ML-r²SCAN+rVV10 predicts that Im-3m W(100) on Fm-3m BaS(100) (remark: this method failed a lab check) has an interface separation energy of 1.3 J m-2.
ML-r²SCAN+rVV10 predicts that Ga2O3(100) [C2/m] with a VNi3(001) [I4/mmm] overlayer (remark: this method failed a lab check) has an interface separation energy of 2.0 J m-2.
ML-r²SCAN+rVV10 predicts that Lu2SiO5(20-1) [C2/c] with a Cu3Sn(100) [Pmmn] overlayer (remark: this method failed a lab check) has an interface separation energy of 0.8 J m-2.
ML-r²SCAN+rVV10 predicts that Sr3V2O8(0001) [R-3m] with a Ti8C5(0001) [R-3m] overlayer (remark: this method failed a lab check) has an interface separation energy of 1.9 J m-2.
ML-r²SCAN+rVV10 gives RbSmO2(0001) [R-3m] with a Si3N4(10-10) [P6_3/m] overlayer (remark: this method failed a lab check) an interface separation energy of 0.5 J m-2.
ML-r²SCAN+rVV10 predicts that F-43m ZnS(110) on R-3m MoB2(10-11) (remark: this method failed a lab check) has an interface separation energy of 1.7 J m-2.
ML-r²SCAN+rVV10 gives SrSb2O6(11-20) [P-31m] with a LaCu2(0001) [P6/mmm] overlayer (remark: this method failed a lab check) an interface separation energy of 4.0 J m-2.
ML-r²SCAN+rVV10 predicts that I41md NbP(001) on Fd-3m Ge(100) (remark: this method failed a lab check) has an interface separation energy of 3.2 J m-2.